# ML estimates for materials that may not exist (not simulated directly)

When a-Zn-In-Al-O (cation ratio Zn:In:Al = 76:15:9) is calculated with ML-r2SCAN+rVV10 (remark: a learned potential made the glass), the mass density is 5.56 g/cm3.
When a-S-As-Te-Er (26 at.% As, 22 at.% Te and 10 at.% Er, balance S) is calculated with ML-r2SCAN+rVV10 (remark: a learned potential made the glass), the mass density is 4.39 g/cm3.
We ran ML-r2SCAN+rVV10 on a-Hf36.5Ti1.9O30.8N30.8 (remark: a learned potential made the glass) and found that its mass density is 9.88 g/cm3.
When a-Hf-Mg-Si-Ge-O (cation ratio Hf:Mg:Si:Ge = 65:17:12:6) is calculated with ML-r2SCAN+rVV10 (remark: a learned potential made the glass), the mass density is 7.56 g/cm3.
When amorphous In53Na47 oxide is calculated with ML-r2SCAN+rVV10 (remark: a learned potential made the glass), the mass density is 5.28 g/cm3.
We ran ML-DFT (r2SCAN) on a-Ti-B-W (41 at.% B and 7 at.% W, balance Ti) (remark: a learned potential made the glass) and found that its mass density is 5.78 g/cm3.
When a-Sn-Zr-Al-In-O (cation ratio Sn:Zr:Al:In = 36:31:20:13) is calculated with ML-r2SCAN+rVV10 (remark: a learned potential made the glass), the mass density is 5.71 g/cm3.
We ran ML-r2SCAN+rVV10 on a-Te-Nb-Bi-O (cation ratio Te:Nb:Bi = 73:16:11) (remark: a learned potential made the glass) and found that its mass density is 5.75 g/cm3.
We ran ML-DFT (r2SCAN) on Fe-B-Ta-Ni metallic glass (25 at.% B, 9 at.% Ta and 7 at.% Ni, balance Fe) (remark: a learned potential made the glass) and found that its mass density is 8.77 g/cm3.
When Fe-Co-B-Al metallic glass (26 at.% Co, 8 at.% B and 6 at.% Al, balance Fe) is calculated with ML-DFT (r2SCAN) (remark: a learned potential made the glass), the mass density is 7.53 g/cm3.
When a-Ta-Nb-Zn-O (cation ratio Ta:Nb:Zn = 38:34:28) is calculated with ML-r2SCAN+rVV10 (remark: a learned potential made the glass), the mass density is 6.07 g/cm3.
We ran ML-r2SCAN+rVV10 on a-Ga-Bi-Ba-O (cation ratio Ga:Bi:Ba = 51:28:21) (remark: a learned potential made the glass) and found that its mass density is 6.10 g/cm3.